Predictions of a model fitted to DFT for real and hypothetical materials (not simulated directly)

| Formula | Symmetry | System | Functional | Result |
|---|---|---|---|---|
| barium zirconium sulfide | Pnma | - | ML-DD-RSH-CAM with spin-orbit coupling | predicted energy gap 1.9 eV |
| SrZn11Au | C2/m | (111) surface plane | ML-r2SCAN | E_vac − E_F 3.7 eV |